{"compound": "amorphous Si49Y31Mg20 oxynitride with 7% N", "method": "an ML model of a learned potential", "mass density (ρ) [g/cm³]": 3.5}
{"compound": "Cs3AsS4", "space_group": "Pnma", "system": "(011) surface", "method": "ML-r²SCAN+rVV10", "specific surface energy [J m⁻²]": 0.3}
{"compound": "HfNi2Ga/AlGaN2(000-1) Schottky contact", "method": "ML-r²SCAN with HSE06 band edges", "remark": "this method failed a lab check", "φBn [eV]": 2.1}
{"compound": "Pt(111) contact to monolayer SnSe", "method": "ML-r²SCAN+rVV10 with HSE06 band edges", "remark": "this method failed a lab check", "φBn [eV]": 0.9}
{"compound": "BaRa14Zn8Se7O44", "space_group": "#149", "method": "an ML model of an optimally tuned hybrid with spin-orbit coupling", "predicted band gap [eV]": 3.3}
{"compound": "Sr4Ca2Mg3W3N12", "space_group": "P3", "method": "ML-DFT (r2SCAN)", "high-frequency dielectric constant": 4.9}
{"compound": "LaYCo4", "space_group": "#47", "system": "(011) facet", "method": "ML-DFT (r2SCAN)", "specific surface energy [J m⁻²]": 1.4}
{"compound": "Ga24Ge4Se11S33", "space_group": "#148", "system": "hydrogen interstitial (H_i)", "method": "an ML model of the study of a defect (r²SCAN+rVV10, against HSE06's band edges)", "remark": "further charges may be stable", "defect formation energy at mid-gap under the most favorable growth conditions [eV]": 0.8}
{"compound": "Ca2In2Fe3SbO12", "space_group": "#164", "system": "(01-12) facet", "method": "ML-DFT (r2SCAN)", "ionization potential [eV]": 5.3}
{"compound": "monoclinic BeP2(110) deposited on tetragonal Ba2ZnN2(001)", "method": "ML-r²SCAN+rVV10 with HSE06 band edges", "VBO (BeP2 − Ba2ZnN2) [eV]": -0.8}
{"compound": "Ca17Be7B2N18", "space_group": "#149", "system": "(0001) facet, from the bulk band edges", "method": "ML-DFT (r2SCAN)", "ionization potential [eV]": 2.7}
{"compound": "CaYAlSi", "space_group": "#38", "method": "ML-r²SCAN, quasi-harmonic to first order", "αV/3 at 300 K (r2SCAN) [ppm/K]": 12}
{"compound": "LuMgAsO", "space_group": "#129", "method": "ML-hybrid DFT (HSE06)", "predicted band gap [eV]": 1.8}
{"compound": "Pt2AgZn", "space_group": "#123", "method": "ML-DFT (r2SCAN)", "shear modulus μ [GPa]": 56}
{"compound": "Al6HgTeSe9", "space_group": "#194", "method": "ML-DFT (r2SCAN)", "r2SCAN electronic dielectric constant": 6.2}
{"compound": "amorphous Sb56Y44 oxynitride with 25% N", "method": "an ML model of a learned potential", "mass density (ρ) [g/cm³]": 5.2}
{"compound": "glassy Se0.51Zr0.21Sb0.21Te0.07", "method": "ML-DFT (r2SCAN)", "remark": "a learned potential made the glass", "static relative permittivity": 26}
{"compound": "SnV3Se8", "space_group": "#166", "method": "ML-r²SCAN+rVV10", "ωp [eV]": 1.5}
{"compound": "interface between CuZn(110) and B-terminated MgB2(0001)", "method": "ML-r²SCAN+rVV10", "remark": "this method failed a lab check", "work of separation W_sep [J m⁻²]": 3.7}
{"compound": "Al0.25In0.75As/InP0.9375As0.0625 heterojunction on GaAs0.375Sb0.625(001)", "method": "ML-HSE06 + SOC", "remark": "this method failed a lab check", "VBO (In0.75Al0.25As − InAs0.0625P0.9375) [eV]": 0.3}
{"compound": "amorphous Zn66Hf16Sn10In8 oxide", "method": "ML-r²SCAN+rVV10", "remark": "a learned potential made the glass", "energy of formation [eV per atom]": -2.0}
{"compound": "CH3NH3TlGe2Cl6", "space_group": "#1", "method": "ML-hybrid DFT (HSE06)", "predicted band gap [eV]": 3.3}
{"compound": "ScGaO3", "space_group": "#119", "method": "ML-DD-RSH-CAM with spin-orbit coupling", "predicted band gap [eV]": 5.9}
{"compound": "MgZnAl2SiTe3", "space_group": "Pmc21", "method": "ML-hybrid DFT (HSE06)", "ΔHf [eV per atom]": -0.5}
{"compound": "ordered NiAl0.5In0.5", "space_group": "#225", "system": "(110) facet", "method": "ML-RPBE", "E_ads(N) from RPBE [eV]": 0.1}
{"compound": "Y2Nb2C3", "space_group": "#166", "method": "ML-DFT (r2SCAN)", "predicted band gap [eV]": 0.0}
{"compound": "Zr3Fe on AlAs(001)", "method": "ML-r²SCAN with HSE06 band edges", "remark": "this method failed a lab check", "φBn [eV]": 0.6}
{"compound": "CdSc2Te4", "space_group": "#227", "system": "(110) facet", "method": "ML-DFT (r2SCAN)", "ionization potential [eV]": 5.2}
{"compound": "C-doped Al at 800 K", "method": "ML-DFT (r2SCAN)", "GB segregation free energy [eV]": -0.5}
{"compound": "Cs2Se", "space_group": "#194", "method": "ML-r²SCAN+rVV10", "conduction-band effective mass [m_e]": 0.3}
{"compound": "P63/mmc LiNbO2(0001) on Pnna BiNbO4(010)", "method": "ML-r²SCAN+rVV10 with HSE06 band edges", "VBO (LiNbO2 − BiNbO4) [eV]": 3.0}
{"compound": "rhombohedral YOCl", "method": "ML-r²SCAN and r²SCAN+rVV10", "static dielectric constant": 8}